junction between SrHfO3 and LaScO3, strained to KTaO3 (001) | an ML model of a dielectric-dependent hybrid with spin–orbit coupling (remark: this method failed a lab check) | hole barrier from the first layer into the second: -0.56 eV
junction between β-Ga1.75In0.25O3 and β-Ga0.75Al1.25O3, strained to β-Al0.75In0.5Ga0.75O3 (010) | an ML model of a dielectric-dependent hybrid with spin–orbit coupling (remark: this method failed a lab check) | hole barrier from the first layer into the second: 0.02 eV
CaHf0.25Ti0.75O3/Ba0.5Pb0.5TiO3 on CaGeO3(001) | an ML model of a dielectric-dependent hybrid with spin–orbit coupling (remark: this method failed a lab check) | hole barrier from the first layer into the second: -1.41 eV
junction between β-In0.25Al0.75GaO3 and β-Al0.75In0.5Ga0.75O3, strained to β-Al1.25Ga0.75O3 (−201) | an ML model of a dielectric-dependent hybrid with spin–orbit coupling (remark: this method failed a lab check) | hole barrier from the first layer into the second: -0.27 eV